Surrogate-model predictions

Formula & Method & Remark & Interfacial work of separation [J m-2] \\
\hline
SrSn(010) on a Ta2N(0001) substrate & estimated r²SCAN+rVV10 & - & 1.86 \\
PdHg(101) on a MgO(100) substrate & estimated r²SCAN+rVV10 & this method failed a lab check: work of separation & 0.64 \\
Ti3SiC2(0001) on a Nb5B6(010) substrate & estimated r²SCAN+rVV10 & - & 4.78 \\
TiC(100) on a ThN(100) substrate & estimated r²SCAN+rVV10 & - & 2.04 \\
R-3m LiRhO2(10-14) on F-43m InP(100) & estimated r²SCAN+rVV10 & - & 1.69 \\
Li(111) on a tetragonal PbTiO3(100) substrate & estimated r²SCAN+rVV10 & this method failed a lab check: work of separation & 1.83 \\
Fe3Al(100) on a MoP(10-11) substrate & estimated r²SCAN+rVV10 & - & 3.77 \\
YPt3(100) on a ZnGa2Se4(001) substrate & estimated r²SCAN+rVV10 & this method failed a lab check: work of separation & 2.06 \\
TiN(100) on a Ti3InN(111) substrate & estimated r²SCAN+rVV10 & - & 2.54 \\
Ir(110) on a TiSe2(0001) substrate & estimated r²SCAN+rVV10 & - & 1.82 \\
Ti5Te4(110) on a HfRu(100) substrate & estimated r²SCAN+rVV10 & - & 2.47 \\
Pm-3m NbRh3(100) on Pm-3m LaPb3(100) & estimated r²SCAN+rVV10 & - & 3.04 \\
Pm-3n Mo3Ga(100) on Fm-3m LaTe(100) & estimated r²SCAN+rVV10 & - & 1.95 \\
Au(111)–ScB2(10−11) interface & estimated r²SCAN+rVV10 & this method has passed no lab check, and failed one on pairs that react & 2.69 \\
Li2Se(111) on an AlSb(111)B substrate & estimated r²SCAN+rVV10 & - & 0.63 \\
RuAl(110)–HfGeO4(001) interface & estimated r²SCAN+rVV10 & this method failed a lab check: a work of adhesion's change between two substrates & 1.55 \\
Pb(001) on WB(112) (α-MoB structure) & estimated r²SCAN+rVV10 & this method has passed no lab check, and failed one on pairs that react & 1.56 \\
Pmmn RuB2(001) on Pnma SrZnO2(001) & estimated r²SCAN+rVV10 & this method failed a lab check: work of separation & 1.76 \\
ScPt3(111) on a Co2FeSi(110) substrate & estimated r²SCAN+rVV10 & - & 3.88 \\
Fd-3m Ti2C(110) on R-3m B6As(10-11) & estimated r²SCAN+rVV10 & this method failed a lab check: work of separation & 4.59 \\
SnSe(100) [Pnma] on an AgI(111)B substrate & estimated r²SCAN+rVV10 & - & 0.35 \\
TaN(10-10) [P-6m2] on a TiPtGe(100) substrate & estimated r²SCAN+rVV10 & this method failed a lab check: work of separation & 2.56 \\
Cmcm Pd3Te2(110) on Fm-3m CaF2(111) & estimated r²SCAN+rVV10 & this method failed a lab check: work of separation & 0.3 \\
ScAl3N4(010) [wurtzite (11-20)] on a MgBr2(0001) substrate & estimated r²SCAN+rVV10 & - & 0.31 \\